Surrogate-model predictions:

We ran ML-r²SCAN on LaHf4N6 [Cmcm, orthorhombic] and found that its phonon-limited resistivity at 300 K is 56 μΩ cm. When Pd2YCu [R3m] is calculated with ML-r²SCAN, the phonon-limited resistivity at 300 K is 11.3 μΩ cm. We ran ML-r²SCAN on NdMg2Pd9 [P4/mmm, tetragonal] and found that its phonon-limited resistivity at 300 K is 22.0 μΩ cm. We ran ML-r²SCAN on Dy2Ni2Pb [P4/mbm, tetragonal] and found that its phonon-limited resistivity at 300 K is 27.3 μΩ cm. When LaMg3Sn2 [P-1, triclinic] is calculated with ML-r²SCAN, the phonon-limited resistivity at 300 K is 60 μΩ cm. We ran ML-r²SCAN on Sc2Cr9Tc [Pmm2] and found that its phonon-limited resistivity at 300 K is 91 μΩ cm. When Tb4GeTe3 [Cmmm, orthorhombic] is calculated with ML-PBEsol + SOC, the phonon-limited resistivity at 300 K is 27.6 μΩ cm. We ran ML-r²SCAN on Hf2Mg2ScFeIr2 [I4/mmm, tetragonal] and found that its phonon-limited resistivity at 300 K is 22.4 μΩ cm. We ran ML-r²SCAN on CaY5Ag4 [P4/mmm] and found that its phonon-limited resistivity at 300 K is 45.0 μΩ cm. When Ni8In [I4/mmm, tetragonal] is calculated with ML-PBEsol, the phonon-limited resistivity at 300 K is 4.18 μΩ cm. When MnGaGe [I4/mmm, tetragonal] is calculated with ML-r²SCAN, the phonon-limited resistivity at 300 K is 32.0 μΩ cm. We ran ML-PBEsol on ScFe4Sb12 [P321, trigonal] and found that its phonon-limited resistivity at 300 K is 152 μΩ cm. When ErAlLi [Amm2, orthorhombic] is calculated with ML-r²SCAN, the phonon-limited resistivity at 300 K is 52 μΩ cm. When TmCo9Si10Pd2 [P4/mmm, tetragonal] is calculated with ML-r²SCAN, the phonon-limited resistivity at 300 K is 18.6 μΩ cm. We ran ML-r²SCAN on Zr2RhAu [Amm2, orthorhombic] and found that its phonon-limited resistivity at 300 K is 40.3 μΩ cm. When Zr2InS3 [Pnma, orthorhombic] is calculated with ML-PBEsol + SOC, the phonon-limited resistivity at 300 K is 110 μΩ cm.